| compound | symmetry | system | functional | remark | result |
|---|---|---|---|---|---|
| rhombohedral NaLuS₂(10-14)/scheelite-type SrZnF₄(001) interface | - | - | ML-r2SCAN+rVV10 with HSE06 band edges | - | E_v(film) - E_v(substrate) 4.35 eV |
| amorphous Zr50Sr29La21 oxide | - | - | ML-r2SCAN+rVV10 | a learned potential made the glass | elastic modulus 90 GPa |
| K₂TiP₂ | Ibam | (110) slab | ML-r2SCAN+rVV10 | - | ionization potential (IP) 2.24 eV |
| PaAs₂Ge | P4/mmm | - | ML-r²SCAN | - | ΔE_f -0.60 eV per atom |
| Ba₂MgGa₂P₄ | C2/m | La-for-Ba substitution | ML-r2SCAN with HSE06 band edges | further charges may be stable | donor level (+/0) above E_v 0.87 eV |
| Sr₆MoRh₃O₁₃ | Pm | - | ML-r²SCAN | without LO-TO splitting | highest-frequency Γ mode without LO–TO splitting 736 cm-1 |
| rhombohedral RbErS₂(10-11) with a cubic CdS(110) overlayer, fit 2 | - | - | ML-r2SCAN+rVV10 | this method failed a lab check | work of separation 0.51 J/m² |
| C₅₃O | R3m | (12-32) slab | ML-r²SCAN | - | γ_surf 3.75 J/m² |